Approximate values from a learned model for known or invented materials (not simulated directly)

We ran ML-r2SCAN+rVV10 on Lu₂Cd₂Br₇ClF₂ in Pnma (remark: without LO-TO splitting) and found that its maximum zone-center phonon frequency (no LO-TO splitting) is 419 cm-1.

When Ta₂Be₆Ge₃O₁₇ in P4̄2m is calculated with ML-r2SCAN+rVV10 (remark: without LO-TO splitting), the maximum zone-center phonon frequency (no LO-TO splitting) is 990 cm-1.

We ran ML-DFT-r2SCAN on yttrium tungsten oxide (Y₂W₂O₉) in P2₁/c (remark: without LO-TO splitting) and found that its maximum zone-center phonon frequency (no LO-TO splitting) is 917 cm-1.

We ran ML-DFT-r2SCAN on NbAu3 in R-3m (remark: without LO-TO splitting) and found that its maximum zone-center phonon frequency (no LO-TO splitting) is 181 cm-1.

We ran ML-r2SCAN+rVV10 on KLi6GeAsSe9 in Cc (remark: without LO-TO splitting) and found that its maximum zone-center phonon frequency (no LO-TO splitting) is 393 cm-1.

When BaLaScZrO6 in P21/m is calculated with ML-DFT-r2SCAN (remark: without LO-TO splitting), the maximum zone-center phonon frequency (no LO-TO splitting) is 748 cm-1.

When strontium molybdenum oxide (SrMo₂O₇) in P1 is calculated with ML-r2SCANh (remark: without LO-TO splitting), the maximum zone-center phonon frequency (no LO-TO splitting) is 993 cm-1.

When ordered Mg₀.₇₅Zn₀.₂₅S in P4̄3m is calculated with ML-DFT-r2SCAN (remark: without LO-TO splitting), the maximum zone-center phonon frequency (no LO-TO splitting) is 352 cm-1.

When ordered Ba₀.₅Ca₀.₅As in P6̄2m is calculated with ML-DFT-r2SCAN (remark: without LO-TO splitting), the maximum zone-center phonon frequency (no LO-TO splitting) is 257 cm-1.

When rubidium plutonium sulfide (Rb₂PuS₃) in C2/m is calculated with ML-r2SCAN+rVV10 (remark: without LO-TO splitting), the maximum zone-center phonon frequency (no LO-TO splitting) is 283 cm-1.

When W₃IrSe₂S₆ in P3m1 is calculated with ML-r2SCAN+rVV10 (remark: without LO-TO splitting), the maximum zone-center phonon frequency (no LO-TO splitting) is 441 cm-1.

We ran ML-DFT-HSE06 on Hg2Pa2S7 in Fd-3m (remark: without LO-TO splitting) and found that its maximum zone-center phonon frequency (no LO-TO splitting) is 374 cm-1.